Surrogate-model predictions

## α-quartz SiO2, 1NN complex of an extra Li atom between lattice sites with Ga substituting for O
ML-predicted HSE06 results
remark: shallow levels aren't counted
ε(+2/+1) measured down from the conduction band edge: 5.31 eV

## wurtzite BeO, C_O-Nb_Be complex
ML-estimated HSE06 results
remark: shallow levels aren't counted
transition level below conduction band (0/-1): 4.33 eV

## alpha-GaN, Sb on Ga's site next to interstitial Li
ML-estimated HSE06 results
remark: shallow levels aren't counted
transition level below conduction band (+3/+1): 0.38 eV

## 4H-SiC in P63mc, Hf replacing a Si atom next to a C atom at an interstitial site
ML-estimated HSE06 results
remark: shallow levels aren't counted
depth of the +2/+1 level below the CBM: 2.11 eV

## bixbyite In2O3, nearest-neighbor pair of a F_O substitution and a Ca_In substitution
ML-predicted HSE06 results
remark: shallow levels aren't counted
CBM-referenced depth of ε(+1/0): 2.27 eV

## cubic diamond (C), complex of a bismuth atom occupying a carbon site and germanium at a carbon site
ML-HSE06 results
remark: shallow levels aren't counted
distance of the +1/0 level below the conduction band: 2.09 eV

## β-Si3N4, H atom at an interstitial site beside a Fe atom at an interstitial site
surrogate HSE06 results
remark: shallow levels aren't counted
+2/+1 transition level relative to the CBM (downward): 3.99 eV

## bulk hexagonal BN, single Be interstitial with one P atom in place of a host B atom as its nearest neighbour
ML-HSE06 results
remark: shallow levels aren't counted
ε(0/-1) measured down from the conduction band edge: 0.93 eV

## monoclinic ZrO2 in P21/c, 1NN complex of one Mg atom in place of a host Zr atom with a single O interstitial
ML-HSE06 results
remark: shallow levels aren't counted
0/-2 transition level relative to the CBM (downward): 3.46 eV

## polar orthorhombic HfO2, complex of substitutional Zr on the Hf site and K at an interstitial site at nearest-neighbour separation
surrogate HSE06 results
remark: shallow levels aren't counted
depth of the 0/-1 level below the CBM: 0.34 eV